Machine-learning estimates, not calculations

| Formula | Theory | Remark | Work of separation [J/m²] |
|---|---|---|---|
| P63/mmc RhTe(10-10) on I4/mmm Ba2PbO4(001) | surrogate r²SCAN+rVV10 | this method failed a lab check: work of separation | 0.52 |
| hexagonal Ti2AlC(0001)/cubic HfB12(110) | surrogate r²SCAN+rVV10 | - | 5.58 |
| cubic Ir3Ge7(100)/cubic TiC(100) | surrogate r²SCAN+rVV10 | - | 2.01 |
| SiO2(100) (P41212)/cubic BeTe(110) | surrogate r²SCAN+rVV10 | - | 1.84 |
| Fd-3m LaMg2(100) on Fm-3m Mg2Ge(110) | surrogate r²SCAN+rVV10 | this method failed a lab check: work of separation | 1.57 |
| tetragonal NbP(103)/cubic K2S(110) | surrogate r²SCAN+rVV10 | this method failed a lab check: work of separation | 0.74 |
| Pm-3m LaSn3(111) on P41212 Ti5Si4(100) | surrogate r²SCAN+rVV10 | - | 2.32 |
| orthorhombic Pd2B(101)/tetragonal BaMoO4(101) | surrogate r²SCAN+rVV10 | this method failed a lab check: work of separation | 0.62 |
| cubic NiSi2(110)/hexagonal Ru(0001) | surrogate r²SCAN+rVV10 | - | 4.26 |
| Au(001) deposited on Al-terminated Ti2AlN(0001) | surrogate r²SCAN+rVV10 | this method has passed no lab check, and failed one on pairs that react | 3.13 |
| orthorhombic ZrGe2(010)/orthorhombic Bi2TeO5(100) | surrogate r²SCAN+rVV10 | this method failed a lab check: work of separation | 1.44 |
| I-42d MgGeP2(110) on Pnma BaCu2S2(100) | surrogate r²SCAN+rVV10 | - | 1.36 |
| monoclinic MgWO4(010)/tetragonal SnO2(100) | surrogate r²SCAN+rVV10 | - | 0.63 |
| orthorhombic NiB(111)/hexagonal NbN(10-10) | surrogate r²SCAN+rVV10 | - | 1.98 |
| cubic Ti2C(111)/hexagonal Mg(10-10) | surrogate r²SCAN+rVV10 | - | 2.91 |
| orthorhombic Sr3Sn2O7(100)/cubic BaZrO3(100) | surrogate r²SCAN+rVV10 | - | 2.66 |
| cubic Ni(110)/tetragonal In(101) | surrogate r²SCAN+rVV10 | - | 3.02 |
| cubic Cu15Si4(100)/cubic PaN(100) | surrogate r²SCAN+rVV10 | - | 2.36 |
| TaN(11-20) (P-62m)/cubic NbFeSb(110) | surrogate r²SCAN+rVV10 | this method failed a lab check: work of separation | 2.28 |
| Pm-3m CoAl(110) on Fm-3m Au(110) | surrogate r²SCAN+rVV10 | - | 3.14 |
| hexagonal Zr5Al3C(10-10)/TiSi2(001) (Cmcm) | surrogate r²SCAN+rVV10 | - | 3 |
| hexagonal Sr(10-10)/orthorhombic K2SO4(001) | surrogate r²SCAN+rVV10 | this method failed a lab check: work of separation | 0.47 |
| P63/mmc Nb2AlC(0001) on P63/mmc Ti(10-11) | surrogate r²SCAN+rVV10 | - | 4.59 |
| hexagonal BaAg5(10-10)/tetragonal LaOBr(001) | surrogate r²SCAN+rVV10 | this method failed a lab check: work of separation | 0.45 |